# Predictions of a model fitted to DFT (not simulated directly)

Interstitial Bi in Bi(IO3)(SeO4) (P21/c) (in the growth that favours it most) was studied in ML-r2SCAN with HSE06 band edges (remark: further charges may be stable), where its defect formation energy with E_F halfway between the VBM and CBM equals 3.2 eV.
Within an ML model of the study of a defect (r2SCAN, against HSE06's band edges), Rh substituting for Mg in ordered Mg0.75Zn0.25O (P4/mmm, tetragonal) (remark: further charges may be stable) is found to have a defect formation energy (DFE) with E_F at the center of the band gap, under defect-favoring growth conditions of 1.0 eV.